C2Co5O10 (001) surface (No. 2)
functional: ML-r2SCAN meta-GGA
ionization potential (IP): 5.37 eV

Mg4Zn4TeS7 (P-4m2), (110) surface
functional: ML-r2SCAN meta-GGA
ionization potential (IP): 5.99 eV

Ag2MgSnSe4 (100) surface (No. 121)
functional: ML-r2SCAN meta-GGA
ionization potential (IP): 5.77 eV

LiDyTh3Se8 (R-3m), (10-17) surface
functional: ML-r2SCAN meta-GGA
remark: 4f levels left out
ionization potential (IP): 5.73 eV

Li2SnS2 (010) surface (No. 60)
functional: ML-r²SCAN+rVV10
ionization potential (IP): 5.06 eV

Li4Cu2AlSn2BiS10 (P2221), (310) surface
functional: ML-r2SCAN meta-GGA
ionization potential (IP): 5.18 eV

CuAs2O6 (C2/c), (100) surface
functional: ML-r2SCAN meta-GGA
ionization potential (IP): 7.79 eV

SnB12Cl12 (0001) surface (No. 146)
functional: ML-r2SCAN meta-GGA
ionization potential (IP): 6.67 eV